{"compound": "Sr6Zr4Al2O17", "space_group": "Pbam", "method": "ML-r2SCAN+rVV10, quasi-harmonic to first order", "average linear CTE at 300 K (r2SCAN) [ppm/K]": 8.5}
{"compound": "Li6Ta4In2N7", "space_group": "C2", "method": "ML-r2SCAN, quasi-harmonic to first order", "average linear CTE at 300 K (r2SCAN) [ppm/K]": 11.3}